Values estimated by a neural network for materials that may not exist (not simulated directly)

ML-r²SCAN+rVV10 run on Sn(100) on TiB(210) (FeB structure) (remark: this method failed a lab check) finished: work of separation = 2.21 J m⁻²
ML-r²SCAN+rVV10 run on Cr(110)/IrSi(011) (MnP structure) interface (remark: this method failed a lab check) finished: work of separation = 4.07 J m⁻²
ML-r²SCAN+rVV10 run on NiAl(110)/Li2SiO3(100) (lithium metasilicate structure) interface (remark: this method failed a lab check) finished: work of separation = 0.50 J m⁻²
ML-r²SCAN+rVV10 run on Ir(111)/WSi2(110) (molybdenum disilicide structure) interface (remark: this method failed a lab check) finished: work of separation = 5.20 J m⁻²